To the reader: each result here is what a machine-learned model estimates the named functional would give, not a calculation or measurement. Some random noise has been added.

Based on surrogate HSE06, the overall cluster binding energy (all species neutral, positive when more stable than the fully separated parts) for a complex of one vacancy and two Se and two Bi on adjoining lattice sites in germanium is estimated at 7.3 eV.
The surrogate HSE06 value of the total cluster binding energy for a cluster of one In and two Ga substituted next to a vacancy in germanium (remark: all defects neutral) is 2.16 eV.
For Sr substituting for Si directly beside the Cd-on-Si substitution in Si (Fd-3m) (remark: all defects neutral), the surrogate HSE06 pairwise binding energy is 1.7 eV.
For the defect-defect binding energy of Re substituting for Ge and substitutional Hf on the Si site in adjacent positions in the SiGe, ordered as zinc blende (the real alloy is random) lattice (remark: all defects neutral), surrogate HSE06 yields 1.5 eV.
In the case of Ge with O substituting for Ge sitting right next to N on a host lattice site, the association energy (energy released on pairing, with all species neutral) from surrogate HSE06 is 1.8 eV.
Evaluating the vacancy-dopant cluster binding energy (amount by which the neutral cluster lies below all its isolated neutral parts) for the vacancy-dopant cluster Si4V in germanium with surrogate HSE06 gives 0.5 eV.
Turning to one Al atom in an interstitial position in the first coordination shell of substitutional P on the Ge site in germanium, the surrogate HSE06 neutral complex binding energy amounts to about 0.9 eV.
Here the pair binding energy (energy of the isolated neutral defects minus that of the neutral pair) for the 1NN complex of a single Li atom replacing Si with Pt occupying one Si site in silicon is given by surrogate HSE06 as 1.2 eV.
For a complex of Hf at a site normally held by Si and Co on a host lattice site at nearest-neighbour separation in silicon, the pair binding energy (energy of the isolated neutral defects minus that of the neutral pair) expected from surrogate HSE06 is 1.5 eV.
Going by surrogate HSE06, the neutral-state binding energy for one Mn atom in an interstitial position in the first coordination shell of the Na interstitial in SiGe, ordered as zinc blende (the real alloy is random) should be 1.0 eV.
Estimated sequential binding energy (energy with which the preformed neutral cluster holds one further neutral interstitial) for the N_i defect trapped by the vacancy-centred SnV cluster in Ge (Fd-3m) (surrogate HSE06): 3.1 eV.
Note on a vacant site bordered by one Sb in substitutional positions in Ge with the Nb interstitial attached: neutral-interstitial binding energy with surrogate HSE06 is about 2.79 eV.
In the case of the dopant-decorated vacancy Te2V in silicon (remark: all defects neutral), the cumulative binding energy from surrogate HSE06 is about 5.9 eV.
According to surrogate HSE06, the binding energy of the added interstitial for a single Hf interstitial added to the vacancy-centred BV cluster in Ge (Fd-3m) (remark: all defects neutral) equals 4.4 eV.
In the surrogate HSE06 description of a vacancy decorated with two Ge on adjacent substitutional sites in Si after capturing interstitial Cu (remark: all defects neutral), the stepwise interstitial binding energy is 3.9 eV.
